The numbers that follow are not calculations or measurements: all are machine-learned estimates of what the specified method would give. Some random noise has been added.

The estimated HSE06 functional places the pair binding energy (energy of the isolated neutral defects minus that of the neutral pair) for vanadium on the Ge sublattice next to Sr occupying one Si site in SiGe (F-43m) at 3.2 eV.
Q: What is the estimated r2SCAN segregation energy for interstitial Ru at the interface between HfIr3 (relaxed from COD 1522740) and Si(111) (remark: an idealized interface)? A: -1.8 eV.
Using estimated HSE06, we find that the neutral complex binding energy for one Zn atom in an interstitial position captured by a vacancy on the Mg sublattice in rock-salt MgO is 10.9 eV.
Result for one F atom in an interstitial position in the interfacial region of Hf3Si2 (U3Si2 type)/Si(001) (remark: an idealized interface), estimated r2SCAN level, bulk-to-interface transfer energy (dopant energy at the best interface site minus that in the semiconductor): -0.8 eV.
